Surrogate-model predictions

LaRh2(111) [Fd-3m] grown on LaAlO3(10-11) [R-3c] by ML-r2SCAN+rVV10 (remark: this method failed a lab check: work of separation) => work of separation 1.87 J/m²
YB4(100) [P4/mbm] grown on As2Te3(001) [C2/m] by ML-r2SCAN+rVV10 (remark: this method failed a lab check: work of separation) => work of separation 2.06 J/m²